HfAl$_3$ZnCo$_4$Sb$_3$ [No. 8] was studied in ML-r²SCAN, where its ω$_p$ equals 2.34 eV.

Within ML-r²SCAN, V$_5$Pd$_2$ [No. 193] is found to have an ω$_p$ of 2.08 eV.

Ba2Rh4BiSn3 [P-4m2] was studied in ML-r²SCAN, where its ω$_p$ equals 3.37 eV.

Within ML-r²SCAN, V$_6$MnGa [No. 166] is found to have an ω$_p$ of 2.97 eV.

Sr$_4$TlSn$_3$ [No. 25] was studied in ML-r²SCAN, where its ω$_p$ equals 2.12 eV.

Sc$_3$SbAl$_3$ [No. 44] was studied in ML-r²SCAN, where its ω$_p$ equals 3.22 eV.

Within ML-r²SCAN, Ta$_6$Os$_3$Ni$_3$C$_2$ [No. 44] is found to have an ω$_p$ of 2.29 eV.

Within ML-r2SCAN+rVV10, Nb$_3$SbAsO [No. 11] is found to have an ω$_p$ of 2.57 eV.

Within ML-r²SCAN, SrIr$_4$Si$_3$ [No. 123] is found to have an ω$_p$ of 4.74 eV.

Ta$_4$SiC$_2$P [No. 187] was studied in ML-r²SCAN, where its ω$_p$ equals 4.88 eV.

Within ML-r²SCAN, ZrV$_{15}$P$_{64}$ [No. 5] is found to have an ω$_p$ of 0.63 eV.

Within ML-r2SCAN+D4, from the Fermi surface, GeTe$_2$ [No. 164] is found to have a ⟨ω$_p$⟩ of 6.32 eV.

TaGaFeSi$_2$Pd [No. 6] was studied in ML-r2SCAN, from the Fermi surface, where its ⟨ω$_p$⟩ equals 2.15 eV.

Within ML-r²SCAN, Sr$_3$Hf$_2$NiTe$_2$F$_{13}$ [No. 11] is found to have an ω$_p$ of 1.37 eV.

Within ML-r2SCAN+rVV10, Pr2La4Sb3AsP2 [C2/m] is found to have an ω$_p$ of 0.85 eV.

Within ML-r²SCAN, Li$_9$Al$_4$ [No. 31] is found to have an ω$_p$ of 4.06 eV.

Sc2CrAl3 [R-3m] was studied in ML-r²SCAN, where its ω$_p$ equals 2.91 eV.

Within ML-r²SCAN, Ba$_2$Sr$_4$Al$_3$Pt$_6$ [No. 71] is found to have an ω$_p$ of 2.92 eV.

Ca2Ni3PtAs4 [P-4m2] was studied in ML-r²SCAN, where its r2SCAN plasma frequency equals 3.90 eV.

Y$_4$PuMg$_5$ZrZn$_2$ [No. 123] was studied in ML-r²SCAN, where its ω$_p$ equals 2.01 eV.

Zn$_2$GeOs [No. 194] was studied in ML-r²SCAN, where its ω$_p$ equals 4.94 eV.

Within ML-r2SCAN+rVV10, ZnP$_2$ [No. 71] is found to have an ω$_p$ of 3.22 eV.

Within ML-r²SCAN, CaZnCdAl2 [P4/nmm] is found to have an ω$_p$ of 5.65 eV.

Within ML-r²SCAN, Mg4In4CuNi7 [P4/nmm] is found to have an ω$_p$ of 5.47 eV.